amorphous Co51La23P26 by ML-r2SCAN (remark: a learned potential made the glass) → formation energy -0.56 eV/atom